Learned estimates of DFT results:

formula & symmetry & system & theory & remark & result \\
\hline
amorphous P0.8La0.2O2.3 on monolayer WSe2 & - & - & ML-r2SCAN with hybrid band edges & a learned potential made the glass; this method failed a lab check & conduction band offset (P$_{0.8}$La$_{0.2}$O$_{2.3}$ minus WSe$_2$) 2.54 eV \\
trigonal ScAlTeO$_6$ & P312 & - & ML-r2SCAN, quasi-harmonic to first order & - & average linear CTE at 300 K (r2SCAN) 5.3 10⁻⁶/K \\
tetragonal MgFe$_{11}$Br$_{14}$O$_{47}$ & P4$_1$ & (001) surface plane & ML-r2SCAN+U+rVV10 & - & ionisation energy 6.26 eV \\
tetragonal YGeO$_4$ & I4$_1$/a & neutral missing O atom, O-rich & ML-r2SCAN meta-GGA & - & E$_{form}$ 0.91 eV \\